Crystal; Symmetry; Method; Result
orthorhombic barium mercury telluride Ba2HgTe3; Pnma, #62; ML-r2SCAN+SOC; valence spin splitting coefficient α 0.0000 eV Å
La4SnAs2S; P2/m; ML-r2SCAN+rVV10; reflectance (550 nm) 31.1 %
CeCaSbO; P-62m; ML-hybrid DFT (HSE06); predicted least direct gap 1.16 eV
monoclinic titanium vanadium nitride Ti2VN3; C2/m, #12; ML-DFT (r2SCAN); magnetisation 0.002 T
rhombohedral intermetallic Ti2Ta4Al7; R-3m, #166; ML-DFT (r2SCAN); density 7.97 g/cm³
tetragonal O3Fe2Cr; P4/mmm, #123; ML-DFT (r2SCAN); lowest plasmon 6.1 eV
tetragonal SnO(001) grown on cubic Si(111), fit 2; -; ML-r2SCAN+rVV10 with HSE06 band edges; conduction offset (film less substrate) -0.58 eV
trigonal chromium telluride Cr4Te5; P-31c, #163; ML-DFT (r2SCAN); reflectance (dip in reflectance) 31.1 %